orthorhombic CuSe$_{2}$(010) on a tetragonal AlInP$_{2}$(100) [zincblende (110)] substrate / ML-r²SCAN+rVV10 (remark: this method failed a lab check) / work of separation (WoS): 0.9 J/m^2
cubic ScSb(100) on a cubic ZnGa$_{2}$O$_{4}$(100) substrate / ML-r²SCAN+rVV10 (remark: this method failed a lab check) / work of separation (WoS): 1.9 J/m^2
tetragonal CuAl$_{2}$(211) on a monoclinic NbSb$_{2}$(20$\bar{1}$) substrate / ML-r²SCAN+rVV10 (remark: this method failed a lab check) / work of separation (WoS): 1.6 J/m^2
tetragonal FeF$_{2}$(101) on a rhombohedral GeSb$_{2}$Te$_{4}$(0001) substrate, lattice match 2 / ML-r²SCAN+rVV10 (remark: this method failed a lab check) / work of separation (WoS): 0.4 J/m^2
tetragonal NbPd$_{3}$(101) on a rhombohedral Ga$_{2}$O$_{3}$(0001) substrate / ML-r²SCAN+rVV10 (remark: this method failed a lab check) / work of separation (WoS): 2.7 J/m^2
cubic RbH(100) on a monoclinic HgCdO$_{2}$(11$\bar{1}$) substrate / ML-r²SCAN+rVV10 (remark: this method failed a lab check) / work of separation (WoS): 0.6 J/m^2
I4/mmm In(101) on P-3m1 AgScSe2(0001) / ML-r²SCAN+rVV10 (remark: this method failed a lab check) / work of separation (WoS): 1.0 J/m^2
hexagonal InN(10$\bar{1}$0) on a hexagonal C(0001) substrate / ML-r²SCAN+rVV10 (remark: this method failed a lab check) / work of separation (WoS): 0.4 J/m^2
tetragonal RuO$_{2}$(101) on a trigonal Li$_{2}$CeN$_{2}$(0001) substrate / ML-r²SCAN+rVV10 (remark: this method failed a lab check) / work of separation (WoS): 1.5 J/m^2
orthorhombic LaLuO$_{3}$(001) on a cubic SrSe(100) substrate / ML-r²SCAN+rVV10 (remark: this method failed a lab check) / work of separation (WoS): 0.8 J/m^2
cubic LaMg(111) on a cubic NbN(100) substrate / ML-r²SCAN+rVV10 (remark: this method failed a lab check) / work of separation (WoS): 2.0 J/m^2
cubic LiCl(100) on a cubic InP(110) substrate / ML-r²SCAN+rVV10 (remark: this method failed a lab check) / work of separation (WoS): 0.2 J/m^2